Surrogate-model predictions for known or invented materials.

VIn2Br6 (space group R3, #146); ML-r2SCAN+U+rVV10 shifted to the HSE06 gap; direct contribution to the absorption coefficient at 589 nm 0.0 per μm
SrH2P2O7 (space group C2/c, #15); ML-r2SCAN shifted to the HSE06 gap; direct contribution to the absorption coefficient at 589 nm 0.0 per μm
Li9Y6Sc2BiSe18 (space group C2/m); ML-r2SCAN shifted to the HSE06 gap; direct contribution to the absorption coefficient at 589 nm 0.0 per μm
Sr2Rb2O3 (space group I213, #199); ML-r2SCAN shifted to the HSE06 gap; direct contribution to the absorption coefficient at 589 nm 0.0 per μm
CoZnLa2O6 (space group R-3, #148); ML-r2SCAN+U shifted to the HSE06 gap; direct contribution to the absorption coefficient at 589 nm 0.0 per μm
LiFrCl2F8 (space group C2/m, #12); ML-r2SCAN shifted to the HSE06 gap; direct contribution to the absorption coefficient at 589 nm 0.0 per μm
HfCu2I6 (space group P-3, #147); ML-r2SCAN+rVV10 shifted to the HSE06 gap; direct contribution to the absorption coefficient at 589 nm 0.1 per μm
C16H9MnO6 (space group P-1, #2); ML-r2SCAN+rVV10 shifted to the HSE06 gap; direct contribution to the absorption coefficient at 589 nm 0.0 per μm